ML estimates for real and hypothetical materials

ML-r²SCAN run on FeMn3V4 (space group No. 63) finished: plasma frequency = 4.07 eV
ML-r²SCAN run on Sn5Nb2FeF22 (space group No. 166) finished: effective mass of holes = 24.7 m_0
ML-r²SCAN+rVV10 run on Bi2Rh (space group No. 12) finished: estimated bandgap = 0.00 eV
ML-r²SCAN, with HSE06's ε∞ run on ZrO(SeO3) (space group P21/m) finished: ε(0) = 12.5
ML-r²SCAN run on In2BaGe2As2 (space group No. 166) finished: formation energy = -0.54 eV per atom
ML-r²SCAN run on amorphous Sc55Ir24W21 oxide (remark: a learned potential made the glass) finished: DC dielectric constant = 17.3
ML-r²SCAN run on Sb4FeS7 (space group No. 12) finished: effective mass of holes = 4.2 m_0
ML-HSE06 run on NiK4F6 (space group No. 167) finished: ion-clamped dielectric constant = 1.99
ML-HSE06 with spin–orbit coupling run on In0.0625Ga0.9375Sb/AlAs0.0625Sb0.9375 heterostructure, pseudomorphic on GaSb(001) (remark: this method failed a lab check) finished: barrier height for electrons going from the first layer to the second layer = 0.50 eV
ML-r²SCAN run on Y2NiRhGe4 (space group Amm2) finished: plasma frequency = 4.65 eV
ML-r²SCAN+U+rVV10 run on AuInMnO7 (space group No. 147), (01-11) slab finished: E_surf = 0.67 J m⁻²
ML-r²SCAN run on Fe12Y7Si11N3 (space group No. 63), (111) slab finished: E_surf = 1.76 J m⁻²
ML-r²SCAN+rVV10 run on CuPd(110) on C-ended WC(0001) (tungsten carbide structure) (remark: this method failed a lab check) finished: work of interfacial separation per unit area = 4.64 J m⁻²
ML-HSE06 run on Bi2YGd7O15 (space group No. 24), (001) slab, from the bulk band edges finished: ionization potential = 4.61 eV
ML-HSE06 with spin–orbit coupling run on CdSe/AlAs heterostructure, pseudomorphic on In0.125Al0.875Sb(001) (remark: this method failed a lab check) finished: barrier height for holes going from the first layer to the second layer = -0.69 eV
ML-r²SCAN+rVV10 with HSE06 band edges run on Al2NiS4 (space group No. 74), native Al interstitial (Al_{i}) (remark: further charges may be stable) finished: (+/0) thermodynamic transition level above the valence band edge = 1.80 eV
ML-r²SCAN+U run on GaGdNiO4 (space group No. 74), 300 K finished: isotopically pure κ_ph = 11.2 W/m-K
ML-r²SCAN+rVV10 run on MoHOF3 (space group No. 36) finished: estimated bandgap = 2.65 eV
an ML model of a dielectric-dependent hybrid with spin–orbit coupling run on LaLuO3/Sr0.5Pb0.5SnO3 heterostructure, pseudomorphic on LaInO3(001) (remark: this method failed a lab check) finished: barrier height for holes going from the first layer to the second layer = 0.04 eV
ML-r²SCAN+rVV10 with HSE06 band edges run on sillenite Bi12GeO20(110) covered by orthorhombic Sb2Se3(100) finished: barrier height for holes going from the film to the substrate = 1.02 eV
ML-r²SCAN+rVV10 run on Fm-3m Ni(100) on Pnma Co2Si(100) (remark: this method failed a lab check) finished: interface separation energy = 4.91 J m⁻²
ML-r²SCAN+rVV10 run on Cd2IClF2 (space group No. 129), (001) slab finished: ionization potential = 7.01 eV
ML-r²SCAN+rVV10 run on cubic RuSi(100)/Pr2Te2O(0001) [R-3m] interface (remark: this method failed a lab check) finished: interface separation energy = 1.03 J m⁻²
ML-r²SCAN run on a-Zr0.79Zn0.1Nb0.07Te0.04O1.94 (remark: a learned potential made the glass) finished: DC dielectric constant = 23.4